ML-r2SCAN meta-GGA predicts that orthorhombic zinc copper germanide (ZnCu2Ge) in Cmmm has a ΔHf of 0.07 eV atom⁻¹.
ML-r2SCAN meta-GGA gives trigonal SrLaSi2Ge2 in P-3m1 a ΔHf of -0.59 eV atom⁻¹.
ML-r2SCAN meta-GGA predicts that monoclinic Cu2O2F3 in C2/c has a ΔHf of -1.12 eV atom⁻¹.
ML-r²SCAN+rVV10 gives tetragonal Si2InO4 in I41/a a ΔHf of -2.42 eV atom⁻¹.
ML-r2SCAN meta-GGA predicts that monoclinic potassium cobalt zirconium sulfide (KCoZrS3) in P21/m has a ΔHf of -1.43 eV atom⁻¹.
ML-r2SCAN meta-GGA gives orthorhombic YMn3B4PC in Cmm2 a ΔHf of -0.52 eV atom⁻¹.
ML-r²SCAN+rVV10 gives Rb3LiCe2Se6 in C2/c a ΔHf of -1.70 eV atom⁻¹.
ML-r²SCAN+rVV10 predicts that LaFe2HSIBr3 in P1 has a ΔHf of -1.12 eV atom⁻¹.
ML-r2SCAN meta-GGA gives AgCu2F6 in P21/c a ΔHf of -1.65 eV atom⁻¹.
ML-HSE06 hybrid DFT predicts that tetragonal Be2Si5N8 in P-42m has a ΔHf of -1.19 eV atom⁻¹.
ML-r2SCAN meta-GGA gives monoclinic Si2Fe3 in C2/c a ΔHf of -0.14 eV atom⁻¹.
ML-r2SCAN meta-GGA predicts that rhombohedral TeO in R3 has a ΔHf of -0.61 eV atom⁻¹.